Properties predicted by machine learning for possibly hypothetical materials (not simulated directly):

According to ML-r2SCAN, Fe9CuSi12Os11Au3 [R3] has an estimated bandgap of 0.00 eV.
At the ML-HSE06 level, Cu2CdTiS4 [No. 121] shows an electronic dielectric constant of 7.55.
At the ML-HSE06 with spin–orbit coupling level, the In<sub>0.3125</sub>Ga<sub>0.6875</sub>As<sub>0.125</sub>Sb<sub>0.875</sub>/Ga<sub>0.875</sub>In<sub>0.125</sub>Sb heterojunction, (001) orientation, at the in-plane lattice constant of GaSb (remark: this method failed a lab check) shows a conduction band offset (second layer relative to the first layer) of 0.16 eV.
According to ML-HSE06, Sn<sub>2</sub>Cu<sub>2</sub>Fe<sub>2</sub>SbAs<sub>2</sub>P [P4mm] has an estimated bandgap of 0.00 eV.
At the ML-r²SCAN+U level, MnZn<sub>2</sub>CaO<sub>4</sub> [I-42m] shows a rigidity modulus of 24.3 GPa.
At the ML-r2SCAN level, glassy Al-Si-Ta-O (cation ratio Al:Si:Ta = 64:28:8) (remark: a learned potential made the glass) shows a ΔE<sub>f</sub> of -3.04 eV per atom.
According to ML-r²SCAN+rVV10, glassy Si-Ti-La-Ca-O (cation ratio Si:Ti:La:Ca = 40:30:22:8) (remark: a learned potential made the glass) has an energy of formation of -3.31 eV per atom.
At the ML-r²SCAN+rVV10 level, a neutral vacant lithium site in AlMg<sub>2</sub>LiTe<sub>4</sub> [I-42m] (Li-rich) shows a formation enthalpy of 2.88 eV.
According to ML-r2SCAN, Ca6ZnOs3RhAu [P3m1] has a bare plasma frequency ω<sub>pl</sub> of 3.07 eV.
At the ML-HSE06 with spin–orbit coupling level, the AlAs/Al<sub>0.1875</sub>In<sub>0.8125</sub>As heterojunction, (001) orientation, at the in-plane lattice constant of GaSb (remark: this method failed a lab check) shows a valence band offset (first layer relative to the second layer) of -0.14 eV.
At the ML-r2SCAN level, the (001) facet of IrCeGe<sub>4</sub>Si<sub>2</sub> [P4/mmm] shows a work function φ of 4.49 eV.
At the ML-r2SCAN level, Hg<sub>2</sub>RbCsTeO<sub>6</sub> [C2/c] (remark: without LO-TO splitting) shows a highest optical phonon frequency at Γ of 697 cm^-1.
At the ML-r2SCAN level, a neutral vacant chromium site in Cr<sub>2</sub>OCl<sub>4</sub> [C2/m] (Cr-rich) shows a formation enthalpy of 6.97 eV.
According to an ML model of the study of a defect (r²SCAN+rVV10, against HSE06's band edges), the cobalt interstitial in tungsten(IV) selenide (WSe<sub>2</sub>) [P6<sub>3</sub>/mmc] (remark: further charges may be stable) has a defect formation energy E<sub>f</sub> (E<sub>F</sub> at midgap, most favorable chemical potentials) of 2.05 eV.
According to ML-r2SCAN, ZrGa<sub>2</sub>TeH<sub>10</sub>Ir<sub>2</sub> [P2<sub>1</sub>/c] has an optical dielectric constant calculated with r2SCAN of 8.6.
According to ML-r²SCAN+rVV10, the Cu<sub>3</sub>Au(111)/Y<sub>2</sub>Si<sub>2</sub>O<sub>7</sub>(110) (thortveitite type) interface (remark: this method failed a lab check) has an ideal work of separation of 0.85 J/m2.
At the ML-r²SCAN+rVV10 level, monolayer WSSe (S side down) on TiN(110) shows an unrelaxed work of adhesion of 1.18 J/m2.
At the ML-r²SCAN+rVV10 level, the Ti(0001)/RuB<sub>2</sub>(210) (ruthenium diboride type) interface (remark: this method failed a lab check) shows an ideal work of separation of 5.18 J/m2.
At the ML-r²SCAN+U level, CoCr<sub>3</sub>Sc<sub>2</sub>Sb<sub>2</sub>O<sub>16</sub> [Cm] shows an effective hole mass of 3.7 m_0.
At the ML-r2SCAN level, glassy Nb-Mg-Ba-O (cation ratio Nb:Mg:Ba = 62:33:5) (remark: a learned potential made the glass) shows a DC dielectric constant of 18.8.
According to ML-HSE06 with spin–orbit coupling, the GaAs/In<sub>0.5</sub>Al<sub>0.5</sub>As<sub>0.25</sub>P<sub>0.75</sub> heterojunction, (001) orientation, at the in-plane lattice constant of Al<sub>0.8125</sub>Ga<sub>0.1875</sub>P (remark: this method failed a lab check) has a conduction band offset (second layer relative to the first layer) of -0.32 eV.
According to ML-r²SCAN with HSE06 band edges, a zirconium-on-oxygen substitution in Zn<sub>2</sub>Na<sub>2</sub>O<sub>3</sub> [P4<sub>1</sub>2<sub>1</sub>2] (in the growth that favours it most) (remark: further charges may be stable) has a formation energy (E<sub>F</sub> = E<sub>g</sub>/2) of 3.92 eV.
At the ML-r2SCAN level, B<sub>7</sub>InO<sub>12</sub> [P-1] shows a formation energy of -2.42 eV per atom.
According to ML-r2SCAN, Y in Au at 450 K has a ΔG<sub>seg</sub> (bulk → GB) of -0.48 eV.